Estimated by a model fitted to DFT

With ML-predicted r2SCAN, we obtain for the interstitial Ni atom in the +2 charge state in ZnS in F-43m (zinc-blende) a diffusion barrier of 0.7 eV.

Calculations on the Sc_Ga-O_i pair in monoclinic Ga2O3 with ML-estimated HSE06 yield a binding energy (positive if they attract) (Sc_Ga(0) + O_i(-2) → Sc_Ga–O_i(-2)) of 0.88 eV.

Calculations on a single Li atom replacing Sn adjacent to a single Be atom replacing Sn in litharge-type SnO with ML-HSE06 yield a pair binding energy at total charge -1 of 0.22 eV.

Calculations on the 1NN complex of substitutional As on the C site with one Cu atom in an interstitial position in diamond with ML-estimated HSE06 yield an energy gain upon As_C(+1) + Cu_i(0) → As_C–Cu_i(+1) of 0.18 eV.

With ML-HSE06, we obtain for a complex of a single Ni interstitial and Bi substituting for Ge at nearest-neighbour separation in diamond-cubic Ge in Fd-3m a binding energy (positive if they attract) (Bi_Ge(+1) + Ni_i(0) → Bi_Ge–Ni_i(+1)) of -0.1 eV.

With ML-predicted HSE06, we obtain for a nearest-neighbor pair of a silicon vacancy and molybdenum substituting for silicon in 4H-SiC a neutral complex dissociation energy of 1.71 eV.

With ML-HSE06, we obtain for a strontium atom occupying a hafnium site next to zinc on the zirconium site in Hf0.5Zr0.5O2 in hafnia's polar orthorhombic form, with Hf and Zr in alternate (001) planes (remark: shallow levels aren't counted) a transition level above valence band (0/-1) of 1.18 eV.

With ML-predicted HSE06, we obtain for a complex of W on the Hf sublattice and C at a site normally held by O at nearest-neighbour separation in polar orthorhombic HfO2 (remark: shallow levels aren't counted) a (+6/+4) level measured from the valence band maximum of 2.37 eV.

With surrogate HSE06, we obtain for W in interstitial configuration in the 0 charge state in cuprite Cu2O a migration energy of 1.08 eV.

With estimated HSE06, we obtain for Sn migration by the interstitial mechanism in Si3N4 in P63/m (β-phase, charge +4) a rate-limiting migration barrier of 0.55 eV.

With ML-estimated r2SCAN, we obtain for As_O bound to a nearest-neighbour O vacancy in charge state -1 in ZrO2 (monoclinic) a migration enthalpy of 2.91 eV.

With ML-predicted HSE06, we obtain for one Cr atom in an interstitial position and Cr at an interstitial site side by side in α-Al2O3 a complex binding energy for total charge 0 of 1.43 eV.

With estimated HSE06, we obtain for the Nb-on-Mg substitution next to a single Be atom replacing Mg in B1 MgO a binding energy evaluated at the valence band's top of 0.14 eV.

With ML-estimated HSE06, we obtain for Ga occupying one W site in the first coordination shell of Mo substituting for W in bulk 2H-WS2 a charge-conserving binding energy for Ga_W(0) + Mo_W(0) → Ga_W–Mo_W(0) of -0.07 eV.

Calculations on interstitial Co next to interstitial Na in Si-I with ML-estimated HSE06 yield a defect-pair binding energy for Co_i(0) + Na_i(+1) + e⁻ → Co_i–Na_i(0) of 0.23 eV.

Calculations on a complex of a Fe_Ga substitution and a niobium atom occupying a gallium site in hexagonal GaN with ML-predicted HSE06 yield a fixed-charge binding energy for Fe_Ga(0) + Nb_Ga(0) → Fe_Ga–Nb_Ga(0) of 0.69 eV.